All values below are estimates from a machine-learned model of what the named method would give, not calculations or measurements. Some random noise has been added.

ML-DFT-r2SCAN relaxed work of separation (impurity left on the energetically preferred surface) for an interface holding 1.0e15 atoms/cm² of H between Sn (100) and Mo2N (101) (anti-anatase type) (remark: not checked against measurements): about 0.7 J m-2.
In this work, the film-substrate work of separation (including relaxation, with the impurity remaining on the surface where it is more stable) for Au (001)/NaCl (110) (rock salt type) with 8.4e14 atoms/cm² of Cl between film and substrate (remark: not checked against measurements) at the ML-DFT-r2SCAN level is 0.0 J m-2.
Property: relaxed work of separation (cost per unit area of detaching the film, with the impurity on the more favourable face); system: Sb (0001)/Nb-terminated NbB2 (0001) (aluminium diboride type) with 11.1 atoms/nm² of Cl between film and substrate (remark: not checked against measurements); ML-DFT-r2SCAN value: about 0.03 J m-2.
Density functional theory with ML-r2SCAN+rVV10 puts the interfacial work of separation for Bi (0001) on ThO2 (111) (fluorite type) with O at an areal density of 9.0 nm^-2 between them (remark: this method failed a lab check: a work of adhesion's change between two substrates) at 0.6 J m-2.
The ML-r2SCAN+rVV10 separation energy per unit area (after relaxation, impurity kept on the side that minimizes the energy) for the Ni (001)-on-SiC (110) (zinc blende structure) interface carrying a sheet density of 6.5e14 F atoms per cm² (remark: this method failed its lab check) is about 1.6 J m-2.
This section concerns In (101) on MgF2 (110) (rutile type) with B at a coverage of 0.64 ML trapped beneath the film (remark: not checked against measurements), whose interfacial work of separation (both surfaces relaxed, impurity retained by the one that binds it more strongly) in ML-DFT-r2SCAN is 0.2 J m-2.
Estimated relaxed work of adhesion for ZrC (110) (rock salt type) covered first with H impurities at 3.8e14 cm⁻² and then with Cu (001) (remark: this method has passed no lab check, and failed one on pairs that react) (ML-r2SCAN+rVV10): about 2.9 J m-2.
Our ML-r2SCAN+rVV10 estimate of the relaxed separation work (lower of the values for leaving the impurity on the film or on the substrate) for an overlayer of CuAu (101) on Ta2Si (112) (CuAl2 type) with Cr impurities at 9.7e14 cm⁻² at the buried interface (remark: this method has passed no lab check, and failed one on pairs that react) is 3.70 J m-2.
With exchange and correlation described by ML-DFT-r2SCAN, the film-substrate work of separation (including relaxation, with the impurity remaining on the surface where it is more stable) for Cu (111)/MoSi-terminated Mo3Si (001) (A15 type) with an amount of N equivalent to 3/4 ML between film and substrate (remark: not checked against measurements) is 1.67 J m-2.
Note that the ML-DFT-r2SCAN work of separation (relaxed separated slabs minus the joined interface, per unit area, with the impurity on its preferred side) for ScPO4 (100) (zircon type) coated with Rh (001), with an amount of C equivalent to 0.12 ML at the boundary (remark: not checked against measurements) is about 0.3 J m-2.
The predicted relaxed separation work (lower of the values for leaving the impurity on the film or on the substrate) for Al (111) on VB (101) (CrB type) with Cl at a dose of 9.6e14 cm^-2 where the two meet (remark: not checked against measurements), using ML-DFT-r2SCAN, is about 0.3 J m-2.
Going by ML-DFT-r2SCAN, the work of separation (relaxed separated slabs minus the joined interface, per unit area, with the impurity on its preferred side) for Sr-terminated SrHfO3 (101) (orthorhombic perovskite type) coated with Rh (111), with 6.0e14 H atoms per square centimetre at the boundary (remark: not checked against measurements) should be about 0.86 J m-2.
According to ML-DFT-r2SCAN, the work of separation (relaxed separated slabs minus the joined interface, per unit area, with the impurity on its preferred side) for the TiN (001)/CoSi (001) (FeSi type) interface after the addition of 0.28 ML of O (remark: not checked against measurements) equals 1.0 J m-2.
Modelling In (101) deposited over 4.5 B atoms per square nanometre on Ta-terminated TaN (0001) (tungsten carbide structure) (remark: this method has passed no lab check, and failed one on pairs that react) with ML-r2SCAN+rVV10, one finds that the separation energy per unit area (after relaxation, impurity kept on the side that minimizes the energy) is 2.7 J m-2.
